Surrogate-model predictions

niobium (110) [Im-3m]/calcium dialuminate (110) [C2/c] interface / ML-r2SCAN+rVV10 (remark: this method failed a lab check: work of separation) / work of separation (WoS) 2.12 J/m^2
NbGa3 (001) [I4/mmm]/hafnium dihydride (112) [I4/mmm] interface / ML-r2SCAN+rVV10 / work of separation (WoS) 2.32 J/m^2
I4/mmm In(101) on Fm-3m LaMg3(111) / ML-r2SCAN+rVV10 / work of separation (WoS) 2.24 J/m^2
BaAg5 (10-10) [P6/mmm]/antimony (0001) [R-3m] interface / ML-r2SCAN+rVV10 / work of separation (WoS) 0.94 J/m^2
palladium (100) [Fm-3m]/sodium pentasulfide (110) [Pnma] interface / ML-r2SCAN+rVV10 (remark: this method failed a lab check: work of separation) / work of separation (WoS) 1.87 J/m^2
SrNiF6 (11-20) [R-3m]/niobium pentoxide (100) [C2/c] interface / ML-r2SCAN+rVV10 / work of separation (WoS) 0.49 J/m^2
lutetium (10-11) [P63/mmc]/Y5Si3 (10-10) [P63/mcm] interface / ML-r2SCAN+rVV10 / work of separation (WoS) 2.53 J/m^2
molybdenum diboride (10-14) [R-3m]/scandium monotelluride (10-11) [P63/mmc] interface / ML-r2SCAN+rVV10 / work of separation (WoS) 2.23 J/m^2